Machine-learning estimates.

Calculations on a film of body-centered cubic Mo(110) on cubic Laves phase NdMg2(100) with ML-r²SCAN+rVV10 (remark: this method failed a lab check) yield an interfacial work of separation of 2.79 J/m².